Estimated by a model fitted to DFT

According to surrogate HSE06, a Ba–F defect pair (Ba$_{\mathrm{Ge}}$–F$_{\mathrm{i}}$) in tetragonal germania (remark: shallow levels aren't counted) has an acceptor ionization energy (0/−) of 1.03 eV. According to estimated HSE06, a C–Mn defect pair (C$_{\mathrm{i}}$–Mn$_{\mathrm{i}}$) in silicon has an E$_b$ (Fermi energy at the valence band edge, isolated defects minus complex) of 1.4 eV. At the ML-predicted r2SCAN level, diffusion of the Ti$_{\mathrm{C}}$-V$_{\mathrm{C}}$ complex in silicon carbide (P6$_3$mc, #186) (4H, q=+2) shows a migration barrier of 5.52 eV. According to estimated HSE06, a S–vacancy defect pair (S$_{\mathrm{O}}$–V$_{\mathrm{O}}$) in hafnium silicate (I4$_1$/amd, #141) (remark: shallow levels aren't counted) has an ε(4+/2+) − E$_v$ of 0.82 eV. At the ML-predicted HSE06 level, a S–W defect pair (S$_{\mathrm{O}}$–W$_{\mathrm{In}}$) in bixbyite indium(III) oxide shows an E$_b$ (Fermi energy at mid-gap, isolated defects minus complex) of -0.51 eV. According to ML-estimated HSE06, Cl migration by the vacancy mechanism in ZrSiO4 (I41/amd) (zircon-type, on O's site, paired with a vacancy of O, charge +3) has a migration barrier of 2.75 eV. At the ML-HSE06 level, Ti on Sn's site next to Zn on Sn's site in rutile SnO2 (P42/mnm) (remark: shallow levels aren't counted) shows an ε(−/2−) − E$_v$ of 1.53 eV. According to ML-predicted r2SCAN, In migration by the interstitial mechanism in BeO (P63mc) (wurtzite, charge +1) has a migration barrier of 0.99 eV. According to ML-estimated HSE06, Co$_{\mathrm{i}}$ diffusion in YAG (Ia$\bar{3}$d, #230) (garnet, q=+2) has a migration barrier of 0.74 eV. At the ML-HSE06 level, a complex of a Hf vacancy and an interstitial vanadium atom in ferroelectric orthorhombic hafnia shows an E$_b$ ((V$_{\mathrm{Hf}}$-vanadium$_{\mathrm{i}}$)$^{5-}$ from V$_{\mathrm{Hf}}^{4-}$ + vanadium$_{\mathrm{i}}^{-}$, isolated defects minus complex) of 0.61 eV. At the ML-predicted r2SCAN level, Hf$_{\mathrm{i}}$ diffusion in gallium antimonide (q=+2) shows a migration barrier of 1.51 eV. According to surrogate HSE06, a C–Cu defect pair (C$_{\mathrm{N}}$–Cu$_{\mathrm{Ga}}$) in gallium nitride (remark: shallow levels aren't counted) has an ε(4+/3+) − E$_v$ of 0.22 eV. According to estimated HSE06, a B–Cl defect pair (B$_{\mathrm{C}}$–Cl$_{\mathrm{i}}$) in cubic diamond (carbon) (remark: shallow levels aren't counted) has an ε(+/0) − E$_v$ of 0.03 eV. According to ML-estimated HSE06, an Ag–O defect pair (Ag$_{\mathrm{Al}}$–O$_{\mathrm{N}}$) in aluminum nitride has an E$_b$ (neutral pair from neutral constituents, isolated defects minus complex) of 5.54 eV. At the ML-estimated HSE06 level, a Si–Y defect pair (Si$_{\mathrm{In}}$–Y$_{\mathrm{In}}$) in indium phosphide shows an E$_b$ ((Si$_{\mathrm{In}}$-Y$_{\mathrm{In}}$)$^{+}$ from Si$_{\mathrm{In}}^{+}$ + Y$_{\mathrm{In}}^{0}$, isolated defects minus complex) of 0.07 eV. At the estimated HSE06 level, an As–Li defect pair (As$_{\mathrm{Si}}$–Li$_{\mathrm{Si}}$) in disilicon dinitride oxide (Cmc2$_1$, #36) (remark: shallow levels aren't counted) shows an ε(+/0) − E$_v$ of 0.67 eV. According to surrogate HSE06, a Ge–Na defect pair (Ge$_{\mathrm{Si}}$–Na$_{\mathrm{Si}}$) in α-quartz silica (remark: shallow levels aren't counted) has an ε(+/0) − E$_v$ of 1.46 eV. According to estimated HSE06, a Se–vacancy defect pair (Se$_{\mathrm{As}}$–V$_{\mathrm{Ga}}$) in gallium arsenide has an E$_b$ ((Se$_{\mathrm{As}}$-V$_{\mathrm{Ga}}$)$^{2-}$ from Se$_{\mathrm{As}}^{+}$ + V$_{\mathrm{Ga}}^{3-}$, isolated defects minus complex) of 1.41 eV. At the ML-estimated HSE06 level, a Nb–Sc defect pair (Nb$_{\mathrm{Ga}}$–Sc$_{\mathrm{In}}$) in CuAu-I ordered InGaAs$_2$ (P$\bar{4}$m2, #115) (an ordered alloy) shows an E$_b$ (Fermi energy at mid-gap, isolated defects minus complex) of 0 eV. According to ML-estimated HSE06, P on Al's site next to interstitial F in rhombohedral LaAlO3 (R-3c) (remark: shallow levels aren't counted) has an ε(3+/2+) − E$_v$ of 0.12 eV. At the ML-estimated r2SCAN level, diffusion of the Ba$_{\mathrm{Al}}$-V$_{\mathrm{Al}}$ complex in aluminum shows a migration barrier of 1.42 eV. At the ML-predicted HSE06 level, a Sr–O defect pair (Sr$_{\mathrm{Zr}}$–O$_{\mathrm{i}}$) in baddeleyite (zirconium dioxide) shows an E$_b$ ((Sr$_{\mathrm{Zr}}$-O$_{\mathrm{i}}$)$^{0}$ from Sr$_{\mathrm{Zr}}^{0}$ + O$_{\mathrm{i}}^{0}$, isolated defects minus complex) of 1.5 eV. According to estimated HSE06, a Cd–Sr defect pair (Cd$_{\mathrm{Ga}}$–Sr$_{\mathrm{Ga}}$) in β-gallium(III) oxide (C2/m, #12) (remark: shallow levels aren't counted) has an ε(−/2−) − E$_v$ of 1.54 eV. At the surrogate HSE06 level, a Be–Mg defect pair (Be$_{\mathrm{Y}}$–Mg$_{\mathrm{Y}}$) in cubic yttria (remark: shallow levels aren't counted) shows a donor ionization energy (+/0) of 4.58 eV.